Surrogate-model predictions

When the IrSi (101) (Pnma)/Ca2Al2O5 (110) (Ima2) interface is calculated with surrogate r²SCAN+rVV10 (remark: this method failed a lab check: work of separation), the work of separation is 1.46 J/m2. When Fm-3m Yb(100) on Pm-3m YbIn(100) is calculated with surrogate r²SCAN+rVV10, the work of separation is 2.41 J/m2. When the Cu (110) (Fm-3m)/Ni2Ge (100) (Pnma) interface is calculated with surrogate r²SCAN+rVV10, the work of separation is 3.01 J/m2. When Pt3Sn (111) deposited on TaN-terminated ε-TaN-type TaN (11−21) is calculated with surrogate r²SCAN+rVV10 (remark: this method has passed no lab check, and failed one on pairs that react), the work of separation is 2.97 J/m2. When the Fe3C (110) (Pnma)/FeAs2 (010) (Pnnm) interface is calculated with surrogate r²SCAN+rVV10 (remark: this method failed a lab check: work of separation), the work of separation is 2.06 J/m2. We ran surrogate r²SCAN+rVV10 on Mo (110) deposited on TiSi (110) (remark: this method has passed no lab check, and failed one on pairs that react) and found that its work of separation is 3.87 J/m2. We ran surrogate r²SCAN+rVV10 on Sc (0001) deposited on MoN (10−10) (remark: this method has passed no lab check, and failed one on pairs that react) and found that its work of separation is 3.83 J/m2. When the YSi2 (001) (I41/amd)/ScRh3 (100) (Pm-3m) interface is calculated with surrogate r²SCAN+rVV10, the work of separation is 6.14 J/m2. When the Mg (0001) (P63/mmc)/VRh3 (111) (Pm-3m) interface is calculated with surrogate r²SCAN+rVV10, the work of separation is 3.2 J/m2. We ran surrogate r²SCAN+rVV10 on the BaSnF6 (10-10) (R-3)/Rh2O3 (100) (Pbcn) interface and found that its work of separation is 1.09 J/m2. We ran surrogate r²SCAN+rVV10 on the ScPdSb (110) (F-43m)/GaP (110) (F-43m) interface and found that its work of separation is 1.35 J/m2. When the Zr (0001) (P63/mmc)/BaMoO3 (100) (Pm-3m) interface is calculated with surrogate r²SCAN+rVV10, the work of separation is 3.68 J/m2. When the LaH2 (111) (Fm-3m)/ZrC (100) (Fm-3m) interface is calculated with surrogate r²SCAN+rVV10, the work of separation is 1.8 J/m2. When the Pd2Si (10-10) (P-62m)/Sr2SnS4 (010) (Ama2) interface is calculated with surrogate r²SCAN+rVV10 (remark: this method failed a lab check: work of separation), the work of separation is 0.81 J/m2. When the Bi (01-15) (R-3m)/YNbO4 (010) (C2/c) interface is calculated with surrogate r²SCAN+rVV10 (remark: this method failed a lab check: work of separation), the work of separation is 0.27 J/m2. We ran surrogate r²SCAN+rVV10 on the Ni3Se2 (01-12) (R32)/Cd (10-10) (P63/mmc) interface and found that its work of separation is 1.09 J/m2. When V (110) deposited on Si-terminated Mo3Si (110) is calculated with surrogate r²SCAN+rVV10 (remark: this method has passed no lab check, and failed one on pairs that react), the work of separation is 4.77 J/m2. We ran surrogate r²SCAN+rVV10 on Pd (001) deposited on MgB2 (10−11) (remark: this method has passed no lab check, and failed one on pairs that react) and found that its work of separation is 3.86 J/m2. When the Ta2Se (001) (P4/nmm)/Cu3VS4 (100) (P-43m) interface is calculated with surrogate r²SCAN+rVV10 (remark: this method failed a lab check: work of separation), the work of separation is 0.64 J/m2. We ran surrogate r²SCAN+rVV10 on the CoSn2 (101) (I4/mcm)/Nb (110) (Im-3m) interface and found that its work of separation is 3.12 J/m2. We ran surrogate r²SCAN+rVV10 on Fm-3m Cu(111) on Fm-3m ZrB12(111) and found that its work of separation is 4.3 J/m2. When Pm-3m VIr3(111) on Fm-3m LaH2(111) is calculated with surrogate r²SCAN+rVV10, the work of separation is 2.91 J/m2. When Ag (111) deposited on CdF2 (110) is calculated with surrogate r²SCAN+rVV10 (remark: this method failed a lab check: a work of adhesion's change between two substrates), the work of separation is 0.91 J/m2. We ran surrogate r²SCAN+rVV10 on the VNi3 (101) (I4/mmm)/PtIn2 (111) (Fm-3m) interface and found that its work of separation is 3.23 J/m2.